TaIr3 on In2AsP(001) was studied in ML-r2SCAN with HSE06 band edges (remark: this method failed a lab check), where its electron barrier equals 0.05 eV. the ML MoSSe (Se side down)/Ti2CCl2 interface was studied in ML-r2SCAN+rVV10 with HSE06 band edges (remark: this method failed a lab check), where its electron barrier equals 1.10 eV. Within ML-r2SCAN with HSE06 band edges, the TaS2–SiGe(001) interface (remark: this method failed a lab check) is found to have an electron barrier of 0.50 eV. Y3InC2 (space group Pmmn) was studied in ML-r²SCAN, where its estimated band gap equals 0.00 eV.